formula	space group	case	method	remark	result
triclinic CsZnAlP2	P-1, #2	-	ML-r²SCAN	-	r2SCAN high-frequency relative permittivity 6.58
Ag2CdSnSeS3	P1	at 300 K	ML-r²SCAN	-	lattice contribution to thermal conductivity in the isotopically pure limit 0.52 W m-1 K-1
rhombohedral Y5H10Br2Cl3O10	R-3, #148	-	ML-HSE	-	high-frequency relative permittivity 3.06
monoclinic Zn2Al2Se5	C2, #5	neutral selenium monovacancy (V(Se)), Se-rich conditions	ML-r²SCAN	-	E_form 3.19 eV
BaSiO3(001) (P212121) on top of Ba2ZrO4(001) (I4/mmm)	-	-	ML-r²SCAN+rVV10	this method failed a lab check	W_sep 0.81 J/m²
triclinic C15H13NO7S	P-1, #2	-	ML-HSE	-	estimated electronic band gap 3.16 eV
GaAs0.75P0.25/GaAs0.875P0.125 on MgS(001)	-	-	ML-HSE06 with spin–orbit coupling	this method failed a lab check	electron barrier from the first layer into the second layer -0.05 eV
glassy Ge–Si–Se (9 at.% Ge, 10 at.% Si and 81 at.% Se)	-	-	ML-HSE	a learned potential made the glass	estimated energy gap excluding band tails 2.43 eV